ML estimates (not calculations):

Within ML-DFT-r2SCAN, Ba2ZnGa5 (space group Cmcm) is found to have an intensity reflection coefficient at 633 nm of 54 %. Within ML-DFT-r2SCAN, Sb$_{4}$TaTi (space group Cm) is found to have an intensity reflection coefficient at 633 nm of 52 %. Within ML-DFT-r2SCAN, AlB$_{4}$GaNbTa (space group P1) is found to have an intensity reflection coefficient at 633 nm of 50 %. Within ML-DFT-r2SCAN, HfPtAl2 (space group Cmcm) is found to have an intensity reflection coefficient at 633 nm of 55 %. Within ML-DFT-r2SCAN, Ni$_{5}$Pt$_{2}$Te (space group I4/mmm) is found to have an intensity reflection coefficient at 633 nm of 67 %. Within ML-DFT-r2SCAN, GaS$_{8}$Zr$_{5}$ (space group C2/m) is found to have an intensity reflection coefficient at 633 nm of 26 %. Within ML-DFT-r2SCAN, Cr$_{5}$Dy$_{6}$Fe$_{3}$S$_{16}$ (space group P3) is found to have an intensity reflection coefficient at 633 nm of 29 %. Within ML-DFT-r2SCAN, Ca$_{4}$MgS$_{3}$ (space group P4/mmm) is found to have an intensity reflection coefficient at 633 nm of 25 %. Within ML-DFT-r2SCAN, Ca$_{6}$InNi$_{2}$Sb$_{6}$Zn$_{14}$ (space group P-3m1) is found to have an intensity reflection coefficient at 633 nm of 50 %. BC$_{6}$Fe$_{7}$Y$_{7}$ (space group P6/mmm) was studied in ML-DFT-r2SCAN, where its intensity reflection coefficient at 633 nm equals 47 %. Within ML-DFT-r2SCAN, SrZn2Al6 (space group P4/mmm) is found to have an intensity reflection coefficient at 633 nm of 75 %. Within ML-DFT-r2SCAN, Au$_{6}$FeIn$_{8}$Mg$_{9}$Sc (space group I4/mmm) is found to have an intensity reflection coefficient at 633 nm of 71 %. Within ML-DFT-r2SCAN, Al$_{4}$Sc$_{3}$Y (space group Pmma) is found to have an intensity reflection coefficient at 633 nm of 57 %. Within ML-DFT-r2SCAN, IrN$_{16}$Nb$_{15}$ (space group Fmm2) is found to have an intensity reflection coefficient at 633 nm of 56 %. SrPd4Ge2Zn (space group R-3m) was studied in ML-DFT-r2SCAN, where its intensity reflection coefficient at 633 nm equals 67 %. Within ML-DFT-r2SCAN, GaIrPtZn (space group Pmmm) is found to have an intensity reflection coefficient at 633 nm of 53 %.